To the reader: each result here is what a machine-learned model estimates the named functional would give, not a calculation or measurement. Some random noise has been added.

Applied to the Cl interstitial at the Si(001) face beneath a layer of Cr3Si (remark: an idealized interface), ML-estimated DFT (r2SCAN) gives the segregation energy as -1.85 eV.
ML-estimated DFT (r2SCAN) puts the work of separation (relaxed separated slabs minus the joined interface, per unit area, with the impurity on its preferred side) for the Ni(001)/HfO2(001) (baddeleyite structure) junction incorporating 9.5 atoms/nm² of Mg (remark: not checked against measurements) at 1.04 J/m2.
Modelling the Ag-Co pair (Ag(Ge)–Co(i)) in Ge with ML-estimated hybrid DFT (HSE06), one finds that the association energy (neutral defects, isolated defects minus complex) is 1.70 eV.
For one Ag atom in an interstitial position attached to a complex of one vacancy and two Al on adjoining lattice sites in diamond cubic Si (Fd-3m) (remark: all defects neutral), ML-estimated hybrid DFT (HSE06) gives the interstitial trapping energy as 3.42 eV.
Checked the ML-estimated hybrid DFT (HSE06) interstitial-to-cluster binding energy for the defect in diamond-cubic Ge (Fd-3m) made by adding Hf at an interstitial site to a cluster of four As substituted next to a vacancy (remark: all defects neutral) and got 1.9 eV.
The ML-estimated DFT (r2SCAN) value of the segregation energy per dopant atom for an interstitial vanadium atom where Ir2Si (Co2Si type) meets Si(110) (remark: an idealized interface) is -2.30 eV.
